Approximate values: calculated results with some random noise added.

For substitutional As neighboring substitutional As in alpha-germanium, the (+/0) defect level above the top of the valence band at the approximate r²SCAN level of theory is 0.38 eV.
Approximate r²SCAN with HSE06 band edges predicts the p-type SBH for Si(100) covered by Ni₃Sb (remark: this method failed its lab check) to be 1.0 eV.
Approximate r²SCAN (VASP, relaxed) segregation energy E_seg from the bulk for Se substituting for Si on the film side of the a-Ti₀.₅₀(Si,Ge)0.50/Si₀.₅Ge₀.₅ contact (site 2, coordinated to 4 Ti, 2 Ge and 1 Si, sample 21): about -3.3 eV.
Method: approximate r²SCAN+rVV10 with HSE06 band edges; property: valence-band edge of MoS₂ above that of LaOCl; structure: LaOCl on MoS2 (remark: this method failed a lab check: barrier for holes); value: about 2.26 eV.
The valence-band edge of Si₀.₈₄₃₇₅Ge₀.₁₂₅Sn₀.₀₃₁₂₅ above that of Si that approximate HSE06+SOC assigns to Si0.84375Ge0.125Sn0.03125/Si on Si(001) is about 0.36 eV.
The approximate HSE06+SOC number for the segregation energy E_seg from the bulk of the P-on-Si substitution with 2 Ti, 1 Ge and 3 Si neighbours at the a-Ti₀.₅₀(Si,Ge)0.50-on-Si₀.₅Ge₀.₅ contact (layer 1, site 1, sample 4) is about -1.0 eV.
